Calculated results with some random noise added

Formula, Space group, Case, Functional, Remark, Em in the (0 0 1) plane [eV]
MoS2, P63/mmc, "Zr migration by the interstitial mechanism, bulk 2H, charge 0", approximate HSE06 hybrid DFT, "In r2SCAN a form with the displaced host atom further from the guest, or the host further rearranged, lies up to 0.3 eV below the lowest compact form", 1.74